# A fitted model's guesses for possibly hypothetical materials

Fddd RuGa2(001) on I-42d AgGaS2(110) by ML-r2SCAN+rVV10 (remark: this method failed a lab check) → work of separation W_sep 1.4 J m⁻²
film of GaSb(111)B on BiI3(01-12), fit 2 by ML-r2SCAN+rVV10 with HSE06 band edges → valence band step from BiI3 to GaSb 1.9 eV
CdBr2O6 homobilayer by ML-r2SCAN+rVV10 (remark: this method failed a lab check) → ideal work of separation 0.56 J m⁻²
Y2Re2Si2N in #12, (110) surface by ML-RPBE → RPBE ΔE_ads(*H) -0.8 eV
GaGeTe in R-3m, (0001) surface by ML-r2SCAN+rVV10 → ionization potential (IP) 5.0 eV
LiCr4Se5 in #82, (100) surface by ML-r2SCAN → surface energy γ 0.4 J m⁻²
Y4Al3Cr3Ag4Sn4 in Cmm2 by ML-r2SCAN → predicted E_g 0.0 eV
Sc7Pd3H8 in #186, (11-23) surface by ML-r2SCAN → surface energy γ 1.3 J m⁻²
amorphous Si50La45Sc5 oxide by an ML model of a learned potential → mass density (ρ) 4.4 g/cm3
monolayer SnS2 on TiN(100) by ML-r2SCAN+rVV10 → unrelaxed work of adhesion 1.2 J m⁻²
MgCdS2 in I-42d, (001) surface, from the bulk band edges by ML-HSE06 → ionization potential (IP) 7.0 eV
amorphous Te71Si29 oxide by ML-r2SCAN+rVV10 (remark: a learned potential made the glass) → mass density (ρ) 4.8 g/cm3
AgGa2Se4 in #111 by ML-r2SCAN+rVV10 → modulus of rigidity 13 GPa
Mg2Cu4HgGe2As2S12 in Pmn21 by ML-r2SCANh → static relative permittivity 10
amorphous P0.45N0.38Se0.17 by ML-r2SCAN (remark: a learned potential made the glass) → static relative permittivity 9
amorphous Zr0.49La0.38Ca0.13O1.68 by ML-r2SCAN+rVV10 (remark: a learned potential made the glass) → ΔE_form -3.7 eV atom⁻¹
Cs12In5BiCuTa5Te20Se4 in #22 by ML-r2SCAN+rVV10 → compression modulus 15 GPa
Sc-terminated ScB2(11−21) covered by Ni(001) by ML-r2SCAN+rVV10 (remark: this method failed a lab check) → work of separation W_sep 3.3 J m⁻²
BaZr0.5Sn0.5O3/Ba0.5Pb0.5SnO3 on LaScO3(001) by an ML model of a dielectric-dependent hybrid with spin–orbit coupling (remark: this method failed a lab check) → valence band step from Ba0.5Pb0.5SnO3 to BaZr0.5Sn0.5O3 -0.5 eV
LaZn3Ga in #107, (116) surface by ML-PBEsol → work function Φ 3.8 eV
HfSi in contact with AlGaN2(000-1) by ML-r2SCAN with HSE06 band edges (remark: this method failed a lab check) → Schottky barrier to the conduction band 1.5 eV
Li6Mg5Cd10P12 in #82, (112) surface by ML-r2SCAN → surface energy γ 0.7 J m⁻²
β-Al0.5Ga1.5O3/β-Al0.75In0.5Ga0.75O3 on β-Al0.75Ga1.25O3(−201) by an ML model of a dielectric-dependent hybrid with spin–orbit coupling (remark: this method failed a lab check) → valence band step from β-Al0.75In0.5Ga0.75O3 to β-Al0.5Ga1.5O3 -0.4 eV
BiIr2Te3 in #31, (230) surface by ML-r2SCAN → work function Φ 4.6 eV
K2BaNpF8 in #8 by ML-r2SCAN → formation energy -3.8 eV atom⁻¹
Fe4GaAl3 in Im-3m, (110) surface by ML-r2SCAN → work function Φ 4.6 eV
NaSr2Si3O8(OH) in #115 by ML-r2SCAN and HSE06 → high-frequency dielectric constant ε_∞ 2.5
Zn4Si3Sn8Ge in #193 by ML-r2SCAN → formation energy 0.1 eV atom⁻¹
film of TeO2(101) on SrGd2O4(100) by ML-r2SCAN+rVV10 with HSE06 band edges (remark: 4f levels left out) → valence band step from SrGd2O4 to TeO2 -0.6 eV
Ia-3 In2O3(110) on F-43m InP(110) by ML-r2SCAN+rVV10 with HSE06 band edges → valence band step from InP to In2O3 -2.0 eV
amorphous Si0.59Y0.23B0.18O1.795 by ML-r2SCAN with HSE06's shift (remark: a learned potential made the glass; this method failed a lab check) → predicted E_g (Tauc) 6.7 eV
junction between In0.125Ga0.875As0.6875P0.3125 and Zn0.375Cd0.625S, pseudomorphic on Ge(001) by ML-HSE06 with spin–orbit coupling (remark: this method failed a lab check) → conduction band step from In0.125Ga0.875As0.6875P0.3125 to Zn0.375Cd0.625S -0.3 eV